Surrogate-model predictions

According to estimated r2SCAN+rVV10, Fm-3m Pt(111) on Pa-3 PdAs2(111) has a work of separation of 3.34 J/m².

According to estimated r2SCAN+rVV10, BeSe (110) [F-43m] with a CdTe (110) [F-43m] overlayer has a work of separation of 0.16 J/m².